# Values estimated by a neural network

Compound & Space group & Theory & Average LTC at 300 K excluding isotope scattering, from r2SCAN Boltzmann transport calculations [W m⁻¹ K⁻¹] \\
\hline
ordered GaAs₀.₈P₀.₂ & Cmm2 & ML-r2SCAN+rVV10 & 36 \\